{"formula": "SrYMg30O32", "sg": "P4/mmm", "xc": "ML-r2SCAN", "shear modulus [GPa]": 112}
{"formula": "monoclinic Ba₃Zr₂S₇", "sg": "C2, #5", "xc": "ML-r²SCAN+rVV10", "shear modulus [GPa]": 27}